Output of a DFT surrogate for materials that may not exist.

[ML-DFT-r2SCAN] triclinic Hf3Lu4O12(101) slab (P-1): VBM depth below vacuum = 6.3 eV
[ML-r2SCAN+rVV10] cubic BaNd2S4 (Fd-3m) (remark: 4f levels left out): estimated E_gap = 2.7 eV
[ML-DFT-r2SCAN] monoclinic Li2ScHP2O8(20-1) slab (P2_1): γ_surf = 0.7 J/m^2
[ML-r2SCAN+rVV10] film of Au (111) on B-terminated aluminium diboride-structured VB2 (0001) (remark: this method failed a lab check): interfacial work of separation = 2.3 J/m^2